Approximate values from a learned model for real and hypothetical materials

According to ML-r2SCAN, Au6BiNb (space group No. 225) has a reflectivity (450 nm) of 55.5 %. At the ML-r2SCAN level, Fe3GeIr4 (space group No. 123) shows a reflectivity (450 nm) of 60.4 %. According to ML-r2SCAN, AuNa2O2 (space group No. 139) has a reflectivity (450 nm) of 12.2 %. According to ML-r2SCAN, Ca2Rh3Zn (space group R-3m) has a reflectivity (450 nm) of 57.2 %. According to ML-r2SCAN, Al4Mo3Rh4RuV4 (space group No. 2) has a reflectivity (450 nm) of 60.5 %. At the ML-r2SCAN level, Sc5AuGa4 (space group P4/mmm) shows a reflectivity (450 nm) of 52.6 %. At the ML-r2SCAN level, BaScAu4Al2 (space group R-3m) shows a reflectivity (450 nm) of 47.3 %. At the ML-r2SCAN level, BaCuSn (space group P-6m2) shows a reflectivity (450 nm) of 32.3 %.